Surrogate-model predictions

We ran surrogate r2SCAN+rVV10 on a Ti (0001) (P63/mmc)/YOF (01-12) (R-3m) stack (remark: this method failed a lab check: work of separation) and found that its work of separation is 1.66 J/m^2. We ran surrogate r2SCAN+rVV10 on the N-terminated MoN (11−20) (δ-MoN type)/Ta (110) interface (remark: this method has passed no lab check, and failed one on pairs that react) and found that its work of separation is 4.31 J/m^2. When a LaOCl (001) (P4/nmm)/RuSe2 (100) (Pa-3) stack is calculated with surrogate r2SCAN+rVV10, the work of separation is 1.01 J/m^2. We ran surrogate r2SCAN+rVV10 on the YB6 (111) (calcium hexaboride type)/Ga (010) interface (remark: this method has passed no lab check, and failed one on pairs that react) and found that its work of separation is 1.22 J/m^2. We ran surrogate r2SCAN+rVV10 on P42/nmc Nb4O5(100) on R-3 Pd20Te7(01-12) and found that its work of separation is 2.96 J/m^2. We ran surrogate r2SCAN+rVV10 on a TiB2 (0001) (P6/mmm)/YAg (110) (Pm-3m) stack and found that its work of separation is 3.7 J/m^2. When a ZrSi2 (001) (Cmcm)/Ba2Nb5O9 (001) (P4/mmm) stack is calculated with surrogate r2SCAN+rVV10, the work of separation is 1.29 J/m^2. We ran surrogate r2SCAN+rVV10 on the Sn-terminated CaSnO3 (010) (orthorhombic perovskite type)/CuPd (110) interface (remark: this method failed a lab check: a work of adhesion's change between two substrates) and found that its work of separation is 1.74 J/m^2. When a Mo (100) (Im-3m)/ZrH2 (101) (I4/mmm) stack is calculated with surrogate r2SCAN+rVV10, the work of separation is 3.38 J/m^2. When a CoSi2 (110) (Fm-3m)/Sr3BiN (110) (Pm-3m) stack is calculated with surrogate r2SCAN+rVV10 (remark: this method failed a lab check: work of separation), the work of separation is 1.36 J/m^2. When Pm-3m HoMg(100) on P63/mmc Ho(10-10) is calculated with surrogate r2SCAN+rVV10, the work of separation is 1.95 J/m^2. We ran surrogate r2SCAN+rVV10 on a Zr5Si3 (0001) (P63/mcm)/Ba2ZnN2 (101) (I4/mmm) stack (remark: this method failed a lab check: work of separation) and found that its work of separation is 2.17 J/m^2. We ran surrogate r2SCAN+rVV10 on a Co2B (101) (I4/mcm)/CuAl2 (101) (I4/mcm) stack and found that its work of separation is 3.95 J/m^2. We ran surrogate r2SCAN+rVV10 on Cmcm HfGe2(001) on P63/mcm Ti5Si3(10-10) and found that its work of separation is 3.68 J/m^2. We ran surrogate r2SCAN+rVV10 on a Ni2In3 (01-11) (P-3m1)/AlInN2 (010) (Pmc21) [wurtzite (10-10)] stack (remark: this method failed a lab check: work of separation) and found that its work of separation is 1.82 J/m^2. We ran surrogate r2SCAN+rVV10 on Pm-3m HfIr3(100) on F-43m GaAs(110) (remark: this method failed a lab check: work of separation) and found that its work of separation is 3.38 J/m^2. When a Ti3AlC (100) (Pm-3m)/ZnTe (100) (F-43m) stack is calculated with surrogate r2SCAN+rVV10 (remark: this method failed a lab check: work of separation), the work of separation is 1.75 J/m^2. When the Y-terminated YB2 (0001) (aluminium diboride type)/K (110) interface is calculated with surrogate r2SCAN+rVV10 (remark: this method has passed no lab check, and failed one on pairs that react), the work of separation is 0.58 J/m^2. When an YB12 (111) (Fm-3m)/TiIr3 (111) (Pm-3m) stack is calculated with surrogate r2SCAN+rVV10, the work of separation is 5.98 J/m^2. We ran surrogate r2SCAN+rVV10 on a PaN (111) (Fm-3m)/MgO (100) (Fm-3m) stack (remark: this method failed a lab check: work of separation) and found that its work of separation is 1.11 J/m^2. When Zn(0001) on PbO(001) (litharge structure) is calculated with surrogate r2SCAN+rVV10 (remark: this method failed a lab check: a work of adhesion's change between two substrates), the work of separation is 0.35 J/m^2. When a HfGe2 (010) (Cmcm)/ScAuSn (110) (F-43m) stack is calculated with surrogate r2SCAN+rVV10 (remark: this method failed a lab check: work of separation), the work of separation is 2.26 J/m^2. We ran surrogate r2SCAN+rVV10 on a PaAs2 (001) (P4/nmm)/PbTiO3 (100) (Pm-3m) stack (remark: this method failed a lab check: work of separation) and found that its work of separation is 1.28 J/m^2. When P6/mmm NbB2(0001) on I-42d ZnGeAs2(101) is calculated with surrogate r2SCAN+rVV10 (remark: this method failed a lab check: work of separation), the work of separation is 2.76 J/m^2.